crystal  symmetry  system  method  remark  result
Ra2TlZrO5F  P4mm, No. 99  -  ML-HSE  -  formation energy from the elements -2.63 eV per atom
Lu2GeO5  P21/c  neutral Lu vacancy, Lu-rich  ML-r²SCAN  -  formation energy 14.04 eV
interface between Y(0001) and orthorhombic perovskite-structured NaTaO3(120)  -  -  ML-r2SCAN+rVV10  this method failed a lab check  W_sep 2.17 J m-2
ordered Rb4.5NaLi0.5CeTh2O9  P2_1/c, No. 14  -  ML-r²SCAN  -  optical dielectric constant 3.41